Estimates, from a fitted model

Columns: ML-estimated energy gap [electronvolts]; ML-estimated bulk modulus B [gigapascals]; ML-estimated high-frequency dielectric constant
BiGdTe2O9, 3.18 100 4.56
PF3, 7.72 5.1 1.89
DyCeO3, 2.83 140 3.96
InNaBaSe3, 2.56 29 5.2
YLiS2, 3.60 50 5.0
Bi4Cl0.9Br0.1I3O4, 1.77 40 7.1
MgH6C7N9, 4.68 17 2.61
Ba8B4As6S23, 2.52 27 5.0